# Machine-learning estimates

Crystal, Symmetry, Theory, States at Fermi level [per eV per atom]
Dy4HgS2, Cmcm, ML-r²SCAN+rVV10, 0.58